Estimated by a model fitted to DFT

Compound & Space group & Case & Functional & Remark & Result \\
\hline
wurtzite GaN & P63mc & single F interstitial as a nearest neighbour of the Li interstitial & ML-predicted HSE06 & shallow levels aren't counted & +2/0 level relative to the VBM 0.28 eV \\
α-Al2O3 & - & complex of a single Fe atom replacing Al and substitutional Hf on the Al site at nearest-neighbour separation & estimated HSE06 & shallow levels aren't counted & thermodynamic -1/-2 level above the valence band 7.43 eV \\